- Mg2SnF8 [P-1], at 300 K: ML-r2SCAN+rVV10 median lifetime (heat carriers) 5 ps
- Co2 O6 Te1 Zr1 [R-3], at 300 K: ML-r2SCAN meta-GGA median lifetime (heat carriers) 8 ps
- bismuth iron lutetium oxide (BiFe2LuO6) [R3], at 300 K: ML-r2SCAN+U median lifetime (heat carriers) 20 ps
- dilanthanum tritelluride [Fddd], at 300 K: ML-r2SCAN+rVV10 median lifetime (heat carriers) 24 ps
- zinc beryllium telluride (ZnBeTe2) [P3m1], at 300 K: ML-r2SCAN+rVV10 median lifetime (heat carriers) 68 ps
- Co1 O16 P4 Rh3 [I4_1md], at 300 K: ML-r2SCAN meta-GGA median lifetime (heat carriers) 14 ps
- iron titanium oxide (Fe2Ti2O7) [P-1], at 300 K: ML-r2SCAN+U median lifetime (heat carriers) 8 ps
- Bi3ScO7 [P21], at 300 K: ML-r2SCAN+U median lifetime (heat carriers) 13 ps
- N6 O14 P2 Pd3 S7 [C2/c], at 300 K: ML-r2SCAN meta-GGA median lifetime (heat carriers) 9 ps
- Bi1 Cl1 O2 Sr1 [Cmcm], at 300 K: ML-r2SCAN meta-GGA median lifetime (heat carriers) 7 ps
- O5 S2 Tb2 Zr2 [I4/mmm], at 300 K: ML-r2SCAN meta-GGA median lifetime (heat carriers) 16 ps
- Ca3 N7 P3 [P2_1/c], at 300 K: ML-r2SCAN meta-GGA median lifetime (heat carriers) 1.5 ps